{"compound": "tellurium trioxide", "space_group": "P21/c, no. 14", "system": "Zr atom occupying a Te lattice site", "method": "ML-HSE06", "remark": "further charges may be stable", "trap level E_t − E_v (+/0) [eV]": 1.09}